Provenance: each value below was estimated by a machine-learned model emulating the named method, and none was calculated or measured. Some random noise has been added.

Q: What is the ML-HSE06 binding energy (neutral pair from neutral constituents, > 0 is attractive) for the Ni<sub>i</sub>-Sc<sub>i</sub> associate in cubic cadmium telluride? A: 1.56 eV.
With exchange and correlation described by ML-r2SCAN, the relaxed work of separation (cost per unit area of detaching the film, with the impurity on the more favourable face) for the Rh(001)/Al2O3(0001) (corundum type) interface with 2.0e14 atoms/cm² of H (remark: not checked against measurements) is 1.2 J m⁻².
The ML-HSE06 pair binding energy for neutral pair from neutral constituents (energy released on pairing) for the Cr–N complex (Crᵢ–N(Si)) in zinc-blende Si₀.₅Ge₀.₅ (F4̄3m, no. 216, an ordered alloy) is about 2.6 eV.
Here the work of separation after relaxation for the Au(111)/scheelite-structured SrMoO4(001) stack with a sheet density of 1.0e15 Cl atoms per cm² between the layers (remark: this method failed a lab check: a work of adhesion's change between two substrates) is given by ML-r2SCAN+rVV10 as about 0.5 J m⁻².
If ML-HSE06 is used for the palladium-sulfur pair (Pd(Si)–S(O)) in hafnium silicate (No. 141), the resulting Eb (neutral defects, positive means attraction) is about 2.3 eV.
Entry for interstitial N at an interface site in the a-Nb2O5/Si(001) stack (remark: an idealized interface; a learned potential made the glass): ML-r2SCAN dopant segregation energy = -0.9 eV.
The ML-r2SCAN result for the interfacial work of separation of the Sn(100)/fluorite-structured CaF2(111) interface after the addition of S at a coverage of 0.33 ML (remark: not checked against measurements) is 0.2 J m⁻².
According to ML-HSE06, the pair binding energy (neutral pair from neutral constituents, > 0 is attractive) for a pair made of substitutional rhenium on the gallium site and the vanadium interstitial in wurtzite GaN (No. 186) equals 1.9 eV.
For reference, the ML-r2SCAN relaxed separation work (lower of the values for leaving the impurity on the film or on the substrate) for W(110) deposited over C at 6.1 atoms per nm² on rock salt-structured NbN(110) (remark: not checked against measurements) is 3.6 J m⁻².
The ML-r2SCAN+rVV10 prediction for the relaxed work of separation (cost per unit area of detaching the film, with the impurity on the more favourable face) of the Cu(111)-on-MnP-structured NiSi(011) interface carrying C at a dose of 1.2e15 cm^-2 (remark: this method has passed no lab check, and failed one on pairs that react) is 2.2 J m⁻².
With the ML-r2SCAN+rVV10 functional, the relaxed separation work for Sn(100)/caesium chloride-structured RuSi(110) with Ti impurities at 1.4e15 cm⁻² between film and substrate (remark: this method has passed no lab check, and failed one on pairs that react) works out to 2.9 J m⁻².
Estimated binding energy (positive if they attract) (between neutral defects) for substitutional S on the O site next to an interstitial Zr atom in θ-Al₂O₃ (ML-HSE06): about -0.5 eV.
